About these data: all values are estimated by a machine-learned model of the named method and are neither calculated nor measured. Some random noise has been added.

System: the Zn–Au complex (Zn_Mg–Au_i) in MgO (Fm-3m); functional: ML-estimated DFT-HSE06; pair binding energy for neutral defects (energy cost of separating the pair): 1.6 eV.
The ML-estimated DFT-HSE06 prediction for the pair binding energy (energy cost of separating the pair) for neutral defects of interstitial F next to interstitial Fe in diamond-cubic Ge (Fd-3m) is 0.8 eV.
ML-estimated r2SCAN+rVV10 | the interface between Cr(110) and Ta2C(01-11) containing Cl at 0.64 monolayer coverage (remark: this method has passed no lab check, and failed one on pairs that react) | relaxed work of separation | about 1.0 J/m2
For the complex binding energy (neutral pair from neutral constituents, isolated defects minus complex) for a defect pair of Zn substituting for Si and Co at an interstitial site in zinc-blende Si$_{0.5}$Ge$_{0.5}$ (ordered alloy), the ML-estimated DFT-HSE06 value is 1.84 eV.
Applied to Ba on Ge's site next to Be on Ge's site in diamond-cubic Ge (Fd-3m), ML-estimated DFT-HSE06 gives the complex binding energy (positive = bound) for neutral pair from neutral constituents as 1.94 eV.
Evaluating the incremental interstitial binding energy for the complex formed when interstitial Ni joins a single Be2V defect in silicon-I (remark: all defects neutral) with ML-estimated DFT-HSE06 gives 1.8 eV.
In the ML-estimated DFT-HSE06 description of V_O-La_Zn in wurtzite zinc(II) oxide, the binding energy Eb (energy released on pairing) for neutral pair from neutral constituents is about 0.42 eV.
Note on interstitial Nb adjacent to F on the O site (Nbᵢ–F_O) in θ-Al₂O₃: E_b (neutral defects, positive if bound) with ML-estimated DFT-HSE06 is about -0.43 eV.
[ML-estimated DFT-r2SCAN] The segregation energy (best interface site versus semiconductor bulk, negative values favour pile-up) for the Na interstitial at the plane of contact between LaIr2 and Ge(001) (remark: an idealized interface) is -1.70 eV.
Estimated work of separation (relaxed, with the impurity staying on whichever surface gives the lower energy) for a layer of Ni(001) on a substrate of SrF2(111) with 12.5 C atoms per square nanometre sandwiched between them (remark: this method failed a lab check: a work of adhesion's change between two substrates) (ML-estimated r2SCAN+rVV10): about 0.5 J/m2.
